These calculated values have been blurred a little, so none is exact.

Method: approximate PBE0; property: association energy ((C_Al–Mg_Al)^{2+} formed from C_Al^{2+} + Mg_Al^{0}, energy released on pairing); structure: substitutional C on the Al site complexed with substitutional Mg on the Al site in α-alumina (No. 167); value: about 1.29 eV.
For substitutional C on the O site complexed with a Ga self-interstitial in β-gallium oxide, the approximate HSE06 hybrid DFT association energy ((C_O–Ga_i)^{3+} formed from C_O^{0} + Ga_i^{3+}, energy released on pairing) is about 0.14 eV.
We report the approximate HSE06 hybrid DFT association energy (E_F = E_v + E_g/2, energy released on pairing) for substitutional Ta on the Hf site complexed with substitutional Zr on the Hf site in o-hafnium oxide (No. 29) as about -0.07 eV.
For reference, the approximate HSE06 hybrid DFT association energy ((C_O–F_i)^{3+} formed from C_O^{2+} + F_i^{+}, energy released on pairing) for substitutional C on the O site complexed with F at an interstitial site in quartz (silica) (No. 154) (remark: C_O–F_i(+3) can rearrange into a lower defect; C_O–F_i(+3) may not be converged; C_O–F_i can rearrange into a lower defect; the host may rearrange around C_O–F_i(+3); F_i(+1) can rearrange into a lower defect; F_i can rearrange into a lower defect) is about 4.12 eV.
Note on substitutional N on the O site complexed with substitutional N on the O site in magnesium oxide: association energy (n-type limit, E_F = E_c, energy released on pairing) with approximate HSE06 hybrid DFT is about -0.51 eV.
The entry for La on Zr's site next to W on Hf's site in HfZrO4 (Pc, an ordered alloy) records the approximate PBE0 association energy ((La_Zr–W_Hf)^{0} formed from La_Zr^{-} + W_Hf^{+}, energy released on pairing) as about 0.51 eV.
Applied to substitutional P on the Si site complexed with N at an interstitial site in 4H-silicon carbide (remark: N_i can rearrange into a lower defect), approximate HSE06 hybrid DFT gives the association energy (E_F = E_v + E_g/2, energy released on pairing) as about 0.6 eV.
